Estimates, from a fitted model

# ML-estimated thermal conductivity [W/(m K)]; ML-estimated bulk modulus [GPa]
Se$_{8}$Pt$_{3}$: 2.45 56
RbMgGe: 1.60 23.2
La$_{0.4}$Nd$_{0.6}$MnO$_{3.15}$: 5.9 143
RbBiSeS: 0.66 37.3
YbMg$_{2}$As$_{2}$: 3.57 55
Tb$_{2}$GeO$_{5}$: 3.20 103
Ca4DyTm3O10: 1.61 122
NiS$_{0.9}$Se$_{1.1}$: 4.04 84
Nb$_{3}$PdS$_{6}$: 3.58 88
SrAsPbS$_{3}$F: 0.70 33.9
Na$_{2}$SiCrS$_{6}$P: 1.06 28.8
Ge$_{2}$KO$_{6}$Y: 3.20 73
Fe$_{0.5}$Ga$_{0.5}$TaO$_{4}$: 3.38 199
Y$_{0.02}$MgSi$_{0.75}$Ge$_{0.25}$N$_{2}$O$_{0.03}$: 10.2 173
Sc1.01Tl0.99Si2O7: 4.39 154
NaY(MoO$_{4}$)$_{2}$: 2.98 86
Si0.92C0.08: 29.8 106
GaFeBi: 6.1 76
C$_{5}$F$_{3}$MnO$_{5}$Si (P2$_{1}$/c, #14): 2.74 18.5
Sr0.4Ca0.6F2: 4.12 75
CuF: 2.26 62
NiAs$_{0.05}$P$_{0.95}$Se$_{3}$: 4.98 32.9
BeSb: 14.8 71
Hg$_{3}$As$_{2}$: 2.28 42.9
MgZr$_{2}$Ga$_{2}$NiO$_{9}$: 3.27 177
K$_{2}$Rb$_{4}$Be$_{2}$O$_{5}$: 1.09 38.3
Gd3S2O11Br: 2.39 97
Ti2Al2S7: 1.53 40.8
SrFPbCrS$_{3}$: 0.93 53
Nd$_{4}$Ga$_{3}$Bi$_{9}$Se$_{24}$: 0.437 45.2
ordered Rb<sub>0.5</sub>K<sub>1.5</sub>WO<sub>4</sub>: 1.29 28.2
Al$_{0.96}$Ga$_{0.04}$N: 49.1 209